Surrogate-model predictions

Compound, Theory, Remark, Separation work [J m⁻²]
monoclinic Pt3Si(11-1) with a tetragonal CuAl2(211) overlayer, ML-predicted r2SCAN+rVV10, -, 3.6
R-3m Ti8C5(01-15) on Pnma SnS(100), ML-predicted r2SCAN+rVV10, this method failed a lab check: work of separation, 2
cubic RuAl(111) with a hexagonal YGa2(11-20) overlayer, ML-predicted r2SCAN+rVV10, -, 4.5
Fm-3m Au(100) on Cmcm HfSi2(021), ML-predicted r2SCAN+rVV10, -, 2.7